Estimated by a model fitted to DFT

{"formula": "YPO4(100) (I41/amd)/Rb2SnCl6(111) (Fm-3m)", "xc": "surrogate r2SCAN+rVV10", "work of separation W_sep [J m⁻²]": 0.57}